1. SrSi$_{2}$O$_{5}$ (Cmce, orthorhombic), (001) facet, from the bulk band edges: ML-r²SCAN ionisation energy 5.15 eV
2. In$_{3}$AsO$_{7}$ (Imm2, orthorhombic), (010) facet, from the bulk band edges: ML-HSE06 ionisation energy 8.24 eV